Surrogate-model predictions

ML-estimated r²SCAN+rVV10 gives tetragonal Ta₂B(101)/orthorhombic Sr₂Ge(010) (remark: this method failed a lab check: work of separation) a W_sep of 2.22 J m⁻². ML-estimated r²SCAN+rVV10 gives monoclinic Zn₂V₂O₇(021)/tetragonal AgAlS₂(110) a W_sep of 0.8 J m⁻². ML-estimated r²SCAN+rVV10 gives L10 NbIr(110)/tetragonal SrO₂(001) (remark: this method failed a lab check: work of separation) a W_sep of 4.77 J m⁻². ML-estimated r²SCAN+rVV10 gives P-3m1 ThCu2P2(0001) on R-3m Bi2Te3(0001) a W_sep of 0.57 J m⁻². ML-estimated r²SCAN+rVV10 predicts that hexagonal NbB₂(112̄0)/rhombohedral MnTiO₃(011̄2) (remark: this method failed a lab check: work of separation) has a W_sep of 1.88 J m⁻². ML-estimated r²SCAN+rVV10 gives Pnma SrNbO3(010) on P63/mmc PtSb(10-10) a W_sep of 1.45 J m⁻². ML-estimated r²SCAN+rVV10 predicts that rutile RuO₂(110)/hexagonal PtSb(101̄0) has a W_sep of 1.09 J m⁻². ML-estimated r²SCAN+rVV10 gives P-3m1 CaZn2P2(0001) on P-3m1 PtS2(0001) a W_sep of 0.45 J m⁻². ML-estimated r²SCAN+rVV10 predicts that rock-salt HoAs(100)/hcp Os(101̄0) has a W_sep of 2.92 J m⁻². ML-estimated r²SCAN+rVV10 gives hexagonal Ru₇B₃(112̄0)/trigonal HfS₂(0001) (remark: this method failed a lab check: work of separation) a W_sep of 1.38 J m⁻². ML-estimated r²SCAN+rVV10 gives Pm-3m CoAl(110) on R-3m SrUO4(01-12) (remark: this method failed a lab check: work of separation) a W_sep of 1.45 J m⁻². ML-estimated r²SCAN+rVV10 gives Pnma Cr3C2(001) on Pnnm InS(100) (remark: this method failed a lab check: work of separation) a W_sep of 2.24 J m⁻². ML-estimated r²SCAN+rVV10 gives rock-salt HoAs(100)/CsCl-type YbPd(111) a W_sep of 1.83 J m⁻². ML-estimated r²SCAN+rVV10 gives TiSi₂(111) [Fddd]/body-centered tetragonal In(001) a W_sep of 1.26 J m⁻². ML-estimated r²SCAN+rVV10 gives MoSi2-type TaNi₂(001)/monoclinic Ni₃Sn₄(001) a W_sep of 3.15 J m⁻². ML-estimated r²SCAN+rVV10 predicts that Fm-3m DyH2(111) on P42/mnm SnO2(100) (remark: this method failed a lab check: work of separation) has a W_sep of 2.59 J m⁻².